* Bi2O3 (P3), (0001) surface, from the bulk band edges: ML-r2SCAN ionization potential (IP) 5.11 eV
* C₁₂H₆O₄S₂ (P2₁/c, No. 14), (10-1) slab, from the bulk band edges: ML-r2SCAN ionization potential (IP) 5.55 eV
* CaHfN2 (R-3m), (10-14) surface, from the bulk band edges: ML-r2SCAN ionization potential (IP) 3.50 eV
* KAl11O17 (P63/mmc), (21-30) surface, from the bulk band edges: ML-r2SCAN ionization potential (IP) 6.57 eV
* Fr₂PbCl₆ (Fm-3m, No. 225), (100) slab, from the bulk band edges: ML-HSE06 ionization potential (IP) 7.20 eV
* InHfNbO6 (P2), (20-1) surface, from the bulk band edges: ML-r2SCAN ionization potential (IP) 7.74 eV
* Ba₃Lu₄O₉ (R32, No. 155), (0001) slab, from the bulk band edges: ML-HSE06 ionization potential (IP) 2.55 eV
* HfBe₂Ga₄GeN₈ (P-1, No. 2), (100) slab, from the bulk band edges: ML-r2SCAN ionization potential (IP) 5.71 eV
* Tl₂SrO₄ (Pnma, No. 62), (100) slab, from the bulk band edges: ML-HSE06 ionization potential (IP) 5.51 eV
* HMnO₃ (Cm, No. 8), (010) slab, from the bulk band edges: ML-HSE06 ionization potential (IP) 8.45 eV
* ordered Ba₀.₅Ca₀.₅In₀.₄Ga₀.₆S₂ (Pm, No. 6), (101) slab, from the bulk band edges: ML-HSE06 ionization potential (IP) 4.62 eV
* K2HfO3 (Pnma), (201) surface, from the bulk band edges: ML-HSE06 ionization potential (IP) 5.09 eV
* Cd₃TcH₇ (P6₃/mmc, No. 194), (0001) slab, from the bulk band edges: ML-r2SCAN ionization potential (IP) 4.77 eV
* ordered CdSiAs₀.₅Sb₁.₅ (C2, No. 5), (100) slab, from the bulk band edges: ML-r2SCAN ionization potential (IP) 4.78 eV
* Rb₂Ni₃Se₄ (R3m, No. 160), (10-11) slab, from the bulk band edges: ML-r2SCAN+rVV10 ionization potential (IP) 3.91 eV
* Ba₂SnTe₂S₂ (P2₁/m, No. 11), (101) slab, from the bulk band edges: ML-HSE06 ionization potential (IP) 4.80 eV